Surrogate-model predictions

Fm-3m Co(110) on Pnma CuSbS2(001)
functional: ML-r2SCAN+rVV10
remark: this method failed a lab check: work of separation
W_sep: 2.3 J/m^2

hexagonal Mg(0001)/tetragonal HfO₂(101)
functional: ML-r2SCAN+rVV10
remark: this method failed a lab check: work of separation
W_sep: 0.84 J/m^2

cubic Rb₂TeCl₆(111)/hexagonal BN(0001)
functional: ML-r2SCAN+rVV10
W_sep: 0.25 J/m^2

tetragonal TiSb₂(112)/hexagonal ZnO(0001)B
functional: ML-r2SCAN+rVV10
remark: this method failed a lab check: work of separation
W_sep: 1.62 J/m^2

monoclinic Pt₃Si(101̄)/trigonal SnS₂(0001)
functional: ML-r2SCAN+rVV10
remark: this method failed a lab check: work of separation
W_sep: 0.63 J/m^2

cubic TiN(100)/cubic V₃Si(100)
functional: ML-r2SCAN+rVV10
W_sep: 2.67 J/m^2

cubic CuS₂(110)/cubic Na(110)
functional: ML-r2SCAN+rVV10
W_sep: 1.79 J/m^2

trigonal HfS₂(0001)/hexagonal YCuO₂(112̄0)
functional: ML-r2SCAN+rVV10
W_sep: 0.59 J/m^2